Predictions of a model fitted to DFT for materials that may not exist (not simulated directly)

hexagonal Fr2NaP in P63/mmc by ML-r2SCAN+rVV10 shifted to the HSE06 gap → RI at 589 nm 2.93
trigonal CsAgPtBr6 in P312 by ML-r2SCAN+rVV10 shifted to the HSE06 gap → RI at 589 nm 2.21
CdPaSe3 in Cmcm by ML-r2SCAN shifted to the HSE06 gap → RI at 589 nm 2.98
C6H5FP2O4 in C2/m by ML-r2SCAN+rVV10 shifted to the HSE06 gap → RI at 589 nm 1.72